Estimated by a model fitted to DFT

surrogate r2SCAN+rVV10 run on hexagonal Cd (10-10)/hexagonal Ru (10-11) finished: W_sep = 3.03 J m⁻²